We used a machine-learned model to estimate what the named method would give for every value below; these are not calculations or measurements. Some random noise has been added.

The ML-r2SCAN prediction for the segregation energy of an interstitial Ti atom where CuAl (relaxed from COD 9017528) meets Si(111) (remark: an idealized interface) is -1.8 eV.
Evaluating the relaxed film-substrate work of separation for a layer of TiN(001) on a substrate of RuSi(110) (caesium chloride structure) with N at a coverage of 0.54 ML sandwiched between them (remark: not checked against measurements) with ML-r2SCAN gives 0.96 J/m2.
Method: ML-HSE06; property: pairwise binding energy; structure: the first-neighbour pair formed by Se occupying one Si site and one Au atom in an interstitial position in silicon (remark: all defects neutral); value: 0.71 eV.
The ML-HSE06 functional places the neutral complex binding energy for the first-neighbour pair formed by the Co_i defect and interstitial Hf in Cu2O (Pn-3m) at about 1.07 eV.
Note on Al(001) in contact with TiSi2(001) (C49 structure) across an interface containing C impurities at 3.2e14 cm⁻² (remark: not checked against measurements): relaxed work of separation (impurity left on the energetically preferred surface) with ML-r2SCAN is about 1.8 J/m2.
Evaluating the binding energy (neutral pair relative to its separate neutral parts, positive if bound) for a single C atom replacing Sb directly beside a single Pd interstitial in GaSb (F-43m) with ML-HSE06 gives about 0.78 eV.
Property: work of separation (relaxed, with the impurity staying on whichever surface gives the lower energy); system: the interface between Au(001) and WB(112) (α-MoB structure) containing C at an areal density of 13.0 nm^-2 (remark: this method has passed no lab check, and failed one on pairs that react); ML-r2SCAN+rVV10 value: about 1.6 J/m2.
The ML-r2SCAN number for the best-site segregation energy (interface minus semiconductor interior) of interstitial Cl at the interface that Si(001) forms with VRh (remark: an idealized interface) is -2.7 eV.
For the defect-defect binding energy for the 1NN complex of one Cl atom in an interstitial position with the Mo interstitial in Si (Fd-3m) (remark: all defects neutral), the ML-HSE06 value is 0.3 eV.
For a system consisting of interstitial S taken up by the V_Si defect in SiGe (F-43m), the ML-HSE06 pair binding strength (energy by which the neutral pair lies below its separate neutral constituents) is 3.7 eV.
With exchange and correlation described by ML-HSE06, the defect binding energy (pair and separate parts all uncharged, positive means bound) for a single Zn atom replacing B and a single O interstitial in adjacent positions in the bulk hexagonal BN lattice is 1.5 eV.
